Estimated by a model fitted to DFT

Calculations on LiTl(110) on Bi$_{2}$MgO$_{6}$(110) with ML-r²SCAN+rVV10 (remark: this method failed a lab check: work of separation) yield a W$_{sep}$ of 3.64 J/m2.